Q: What does ML-DFT-r2SCAN give for TaCr2 in I4/mmm (remark: probably metallic, and in good metals electrons carry most of the heat)?
A: The theoretical minimum κ_L is 1.10 W/mK.

Q: What does ML-DFT-r2SCAN give for Cs2Hf3Ti3O13 in C2/m?
A: The theoretical minimum κ_L is 0.807 W/mK.

Task: estimate the ML-DFT-r2SCAN result for YAu2Al2 in I4/mmm (remark: probably metallic, and in good metals electrons carry most of the heat).
Answer: theoretical minimum κ_L 0.624 W/mK

Task: estimate the ML-DFT-r2SCAN result for ScLaAu2Ga2 in P-3m1 (remark: probably metallic, and in good metals electrons carry most of the heat).
Answer: theoretical minimum κ_L 0.633 W/mK

Task: estimate the ML-r2SCAN+rVV10 result for S24H21F2NO3 in P1.
Answer: theoretical minimum κ_L 0.603 W/mK

Task: estimate the ML-DFT-r2SCAN result for Rh3P4 in Pnma (remark: probably metallic, and in good metals electrons carry most of the heat).
Answer: theoretical minimum κ_L 1.29 W/mK

Q: What does ML-DFT-r2SCAN give for La4Ni2GaAl4 in C2/m (remark: probably metallic, and in good metals electrons carry most of the heat)?
A: The theoretical minimum κ_L is 0.604 W/mK.

Q: What does ML-DFT-r2SCAN give for Ac(SeO3)Cl in Pnma?
A: The theoretical minimum κ_L is 0.555 W/mK.